Machine-learning estimates, not calculations

| formula | symmetry | case | method | result |
|---|---|---|---|---|
| polar orthorhombic HfO2 | - | B_Hf substitution paired with calcium at a hafnium site | ML-estimated HSE06 | binding energy (positive if they attract) (between neutral defects) 1.52 eV |
| HfSiO4 | I41/amd | Cl at a site normally held by O and a vacant O site side by side | surrogate HSE06 | binding energy (attraction positive) for Cl_O(+1) + v_O(+2) → Cl_O–v_O(+3) -0.02 eV |
| wurtzite GaN | - | nearest-neighbour pair of an extra Be atom between lattice sites and O occupying one N site | surrogate HSE06 | binding energy when E_F lies at the conduction band's bottom 0.04 eV |
| 3C-SiC | - | extra Cu atom between lattice sites immediately neighbouring the K interstitial | estimated HSE06 | fixed-charge binding energy (q = 0) 0.89 eV |